Properties predicted by machine learning for possibly hypothetical materials (not simulated directly).

ML-r2SCAN+rVV10 gives BP(110) on a Mo(110) substrate (remark: this method failed a lab check) a work of separation of 3.99 J/m².
ML-HSE06 + spin-orbit coupling gives the AlAs0.625Sb0.375/In0.375Al0.625As interface on a (001) GaAs substrate (remark: this method failed a lab check) a hole barrier from the first layer into the second of 0.34 eV.